Zn2NiIrRh2 [P4/m] was studied in ML-r2SCAN meta-GGA, where its daylight through a 10 nm film equals 17.0 %.
Within ML-r2SCAN meta-GGA, MgPd2Sb10 [Cmcm] is found to have a daylight through a 10 nm film of 16.5 %.
Within ML-r2SCAN meta-GGA, La4Rh2Pt5 [P2/m] is found to have a daylight through a 10 nm film of 23.5 %.
Within ML-r2SCAN meta-GGA, La2MnZn4Sb3 [P-4m2] is found to have a daylight through a 10 nm film of 21.6 %.
TiRhPd2 [R3m] was studied in ML-r2SCAN meta-GGA, where its daylight through a 10 nm film equals 10.3 %.
Zr4Cr3NiS16 [C2/m] was studied in ML-r2SCAN+rVV10, where its daylight through a 10 nm film equals 49.3 %.
SrAu4Pt [P-31m] was studied in ML-r2SCAN meta-GGA, where its daylight through a 10 nm film equals 27.3 %.
Pt2AgAu6 [C2/m] was studied in ML-r2SCAN meta-GGA, where its daylight through a 10 nm film equals 29.6 %.
Within ML-r2SCAN meta-GGA, Tb3Zn2Sn7 [P2/m] is found to have a daylight through a 10 nm film of 16.7 %.
Within ML-r2SCAN meta-GGA, Mg14Sc6SiPd6Au3 [Amm2] is found to have a daylight through a 10 nm film of 30.5 %.
Ca4In12Ga24Pd3Se8 [Im-3m] was studied in ML-r2SCAN meta-GGA, where its daylight through a 10 nm film equals 16.2 %.
Sr2NbGa2SnPd5 [P4/mmm] was studied in ML-r2SCAN meta-GGA, where its daylight through a 10 nm film equals 31.9 %.
Within ML-r2SCAN meta-GGA, SrY4Rh5 [P4/mmm] is found to have a daylight through a 10 nm film of 45.9 %.
CoOs3Pt4 [P21/m] was studied in ML-r2SCAN meta-GGA, where its daylight through a 10 nm film equals 11.1 %.
Within ML-r2SCAN meta-GGA, SrCa3Al3Si3Au9 [P3m1] is found to have a daylight through a 10 nm film of 28.1 %.
NAu5V3 [P63/mcm] was studied in ML-r2SCAN meta-GGA, where its daylight through a 10 nm film equals 21.8 %.
ZnIr5 [Cmmm] was studied in ML-r2SCAN meta-GGA, where its daylight through a 10 nm film equals 9.9 %.
La3Cu12Mo [P4/mmm] was studied in ML-r2SCAN meta-GGA, where its daylight through a 10 nm film equals 26.3 %.
Within ML-r2SCAN meta-GGA, Ba2TaAuIn4 [Amm2] is found to have a daylight through a 10 nm film of 25.2 %.
Sc2Hf6Zr [C2/m] was studied in ML-r2SCAN meta-GGA, where its daylight through a 10 nm film equals 22.7 %.
ordered IrSn0.75Ge0.25 [Pm] was studied in ML-r2SCAN meta-GGA, where its daylight through a 10 nm film equals 28.6 %.
CaEu2Au9 [P4/mmm] was studied in ML-r2SCAN+rVV10, where its daylight through a 10 nm film equals 40.2 %.
Within ML-r2SCAN meta-GGA, Mn4Sr5Ga [C2/m] is found to have a daylight through a 10 nm film of 44.0 %.
Within ML-r2SCAN+rVV10, La3AlN [P4/mbm] is found to have a daylight through a 10 nm film of 28.5 %.
Within ML-r2SCAN meta-GGA, LaSiGe [I41md] is found to have a daylight through a 10 nm film of 30.0 %.
Within ML-r2SCAN meta-GGA, Ca4ZnAl [P4/mmm] is found to have a daylight through a 10 nm film of 54.7 %.
Within ML-r2SCAN meta-GGA, NbPd3Al [P3m1] is found to have a daylight through a 10 nm film of 21.9 %.
SrCuSnSb [Cmcm] was studied in ML-r2SCAN+rVV10, where its daylight through a 10 nm film equals 33.9 %.
La2RhGeP2O2 [P-4m2] was studied in ML-r2SCAN meta-GGA, where its daylight through a 10 nm film equals 51.8 %.
La4Mg4Zr4Al15In2Pd4 [P-4m2] was studied in ML-r2SCAN meta-GGA, where its daylight through a 10 nm film equals 20.2 %.
Within ML-r2SCAN meta-GGA, LuSc3Mn2In3Ga [P2/m] is found to have a daylight through a 10 nm film of 27.0 %.
Within ML-r2SCAN meta-GGA, TaGa4Si4Mo2W [C2/m] is found to have a daylight through a 10 nm film of 18.5 %.